Estimated by a model fitted to DFT

Task: estimate the ML-estimated r2SCAN+rVV10 result for Ti3O(10-11) (P-31c)/CoGa(110) (Pm-3m).
Answer: work of separation (WoS) 3.64 J m⁻²

Task: estimate the ML-estimated r2SCAN+rVV10 result for P-3m1 SiTe2(10-10) on Fd-3m Si(111) (remark: this method failed a lab check: work of separation).
Answer: work of separation (WoS) 1.77 J m⁻²

Q: What does ML-estimated r2SCAN+rVV10 give for Sc3InN(111) (Pm-3m)/Y2C(0001) (R-3m)?
A: The work of separation (WoS) is 2.79 J m⁻².

Q: What does ML-estimated r2SCAN+rVV10 give for KHoS2(0001) (R-3m)/MgAl2Se4(0001) (R-3m)?
A: The work of separation (WoS) is 0.2 J m⁻².

Q: What does ML-estimated r2SCAN+rVV10 give for the TaN(10−11) (ε-TaN structure)–AgMg(110) interface (remark: this method has passed no lab check, and failed one on pairs that react)?
A: The interfacial cleavage energy is 2.21 J m⁻².

Q: What does ML-estimated r2SCAN+rVV10 give for Nb2B3(010) (Cmcm)/Mo3Te4(10-11) (R-3)?
A: The work of separation (WoS) is 2.3 J m⁻².

Q: What does ML-estimated r2SCAN+rVV10 give for NiGe(001) (Pnma)/AlInN2(010) (Pmc2_1) [wurtzite (10-10)] (remark: this method failed a lab check: work of separation)?
A: The work of separation (WoS) is 3.15 J m⁻².

Task: estimate the ML-estimated r2SCAN+rVV10 result for SrSnO3(010) (Pnma)/XeF4(10-2) (P2_1/c).
Answer: work of separation (WoS) 0.83 J m⁻²

Q: What does ML-estimated r2SCAN+rVV10 give for YNi2(100) (Fd-3m)/Li(110) (Im-3m)?
A: The work of separation (WoS) is 1.78 J m⁻².

Q: What does ML-estimated r2SCAN+rVV10 give for W(110) (Im-3m)/HfMo2(111) (Fd-3m)?
A: The work of separation (WoS) is 6.14 J m⁻².

Q: What does ML-estimated r2SCAN+rVV10 give for ZrN(100) (Fm-3m)/Ho(0001) (P6_3/mmc)?
A: The work of separation (WoS) is 2.28 J m⁻².

Task: estimate the ML-estimated r2SCAN+rVV10 result for Im-3m Ta(100) on Im-3m Mo(111).
Answer: work of separation (WoS) 4.89 J m⁻²

Task: estimate the ML-estimated r2SCAN+rVV10 result for DyH2(110) (Fm-3m)/CsF(110) (Fm-3m) (remark: this method failed a lab check: work of separation).
Answer: work of separation (WoS) 0.54 J m⁻²

Q: What does ML-estimated r2SCAN+rVV10 give for P-62m Pd2Si(0001) on P-3m1 HfSe2(0001) (remark: this method failed a lab check: work of separation)?
A: The work of separation (WoS) is 0.95 J m⁻².

Q: What does ML-estimated r2SCAN+rVV10 give for BaAg5(11-21) (P6/mmm)/Ni3Si(100) (Pm-3m)?
A: The work of separation (WoS) is 2.69 J m⁻².

Q: What does ML-estimated r2SCAN+rVV10 give for Sn(110) (I4_1/amd)/CoSi2(111) (Fm-3m)?
A: The work of separation (WoS) is 1.82 J m⁻².

Task: estimate the ML-estimated r2SCAN+rVV10 result for P42/mnm MoO2(101) on Fdd2 Au2O3(010) (remark: this method failed a lab check: work of separation).
Answer: work of separation (WoS) 2.49 J m⁻²

Task: estimate the ML-estimated r2SCAN+rVV10 result for TiSi(001) (Pnma)/Co(10-10) (P6_3/mmc).
Answer: work of separation (WoS) 3.65 J m⁻²

Task: estimate the ML-estimated r2SCAN+rVV10 result for Ga2O3(100) (C2/m)/FeSe2(010) (Pnnm).
Answer: work of separation (WoS) 0.35 J m⁻²

Task: estimate the ML-estimated r2SCAN+rVV10 result for I4/mcm V5Si3(110) on I4/mmm VNi3(101).
Answer: work of separation (WoS) 5.09 J m⁻²

Q: What does ML-estimated r2SCAN+rVV10 give for TiO2(110) (P4_2/mnm)/Ba2PbO4(110) (I4/mmm)?
A: The work of separation (WoS) is 1.58 J m⁻².

Task: estimate the ML-estimated r2SCAN+rVV10 result for Pd2Si(11-21) (P-62m)/Te2O5(001) (P2_1) (remark: this method failed a lab check: work of separation).
Answer: work of separation (WoS) 1.43 J m⁻²

Q: What does ML-estimated r2SCAN+rVV10 give for Ta(110) (Im-3m)/Rb2CaH4(001) (I4/mmm) (remark: this method failed a lab check: work of separation)?
A: The work of separation (WoS) is 0.55 J m⁻².

Q: What does ML-estimated r2SCAN+rVV10 give for TiPtGe(110) (F-43m)/IrAs3(110) (Im-3)?
A: The work of separation (WoS) is 2.9 J m⁻².